Approximate values: calculated results with some random noise added.

For a strontium-on-lanthanum substitution complexed with an oxygen vacancy in hexagonal La₂O₃, approximate DFT-HSE06 gives the complex binding energy (isolated defects minus complex) for neutral pair from neutral constituents as 4.01 eV.
If you need the dopant energy in bulk In₀.₂₅Ga₀.₇₅As relative to bulk GaAs for the In₀.₂₅Ga₀.₇₅As/GaAs(001) heterojunction with an interfacial O_As defect (1.56×10¹⁴ per cm²), approximate DFT-HSE06 gives about -0.35 eV.
The short answer is that the approximate r²SCAN+rVV10 interface separation energy for P-4m2 AlGaAs2(001) [zincblende (100)] on Pnma Sr2Si(001) is about 1.5 J/m2.
Entry for a boron-on-silicon substitution complexed with a hydrogen interstitial in zircon-type HfSiO₄: approximate DFT-r2SCAN metastable (−/2−) charge transition level above the VBM = 4.0 eV.
Entry for the junction between the Al₀.₅Ga₀.₅As layer and the underlying (001)-oriented GaAs: approximate DFT-HSE06 valence-band edge of Al₀.₅Ga₀.₅As above that of GaAs = -0.22 eV.
Question: For interstitial silver diffusion in zinc blende AlAs (q=+1), what is the 3D migration barrier in approximate DFT-r2SCAN? Answer: 0.6 eV.
Note on B_Al or B_Ga at the Al₀.₅Ga₀.₅As/GaAs(001) interface (1.56×10¹⁴ per cm²): dopant energy on the Ga sublattice deep inside GaAs, relative to the primary interface site with approximate DFT-r2SCAN is about -0.1 eV.
With approximate DFT-HSE06, the (2−/3−) charge transition level above the VBM for a lanthanum-on-hafnium substitution complexed with an oxygen vacancy in baddeleyite-type HfO₂ (remark: at or just beyond a band edge in HSE06) is about 5.9 eV.
